Ba3Sr3Lu2Ir2O12 (space group P21) by ML-DFT (r2SCAN) -> estimated bandgap energy 2.2 eV
HfC/CdTe(110) metal-semiconductor junction by ML-DFT (r2SCAN) -> interfacial energy per unit area (γ_int) 1.0 J/m^2
calcium-hafnium-lanthanum amorphous alloy (70 at.% Ca, 16 at.% Hf and 14 at.% La) by ML-DFT (r2SCAN) (remark: a learned potential made the glass) -> formation energy 0.2 eV per atom
Mg8Zn8Si16SbAs31 (space group #1), Si diffusing interstitially, ion charge: 1, path: the easiest by ML-HSE06 on a learned potential's paths -> E_mig 0.7 eV
a-Si23.3Al15.6O43.4N17.7 by ML-DFT (r2SCAN) (remark: a learned potential made the glass) -> formation energy -2.4 eV per atom
NaZr7Cu4SbTe2S16 (space group #14), T = 300 K by ML-r2SCAN+rVV10 -> kL (no isotope scattering) 1.5 W m-1 K-1
Ti2Cu3/6H-SiC(0001) metal-semiconductor junction by ML-r2SCAN with HSE06 band edges (remark: this method failed a lab check) -> barrier height ΦBn 0.9 eV
Ti3Si4Sn2O16 (space group #10) by ML-DFT (r2SCAN) (remark: without LO-TO splitting) -> ω_max(Γ) 1128 cm^-1
Cu4GeO6 (space group C222) by ML-r2SCAN+U -> effective mass of holes 4 m_e
amorphous As9Sb14Sc25Se52 by ML-r2SCAN with HSE06's shift (remark: a learned potential made the glass; this method failed a lab check) -> estimated Tauc optical gap 1.6 eV
Zr2CTe (space group R-3m), Zr and Te on each other's sites, charge: 0 by ML-DFT (r2SCAN) -> energy cost of swapping two nearby atoms 6.6 eV
Li2Mg3CuPd13 (space group #35), (100) facet by ML-DFT (r2SCAN) -> work function Φ 4.6 eV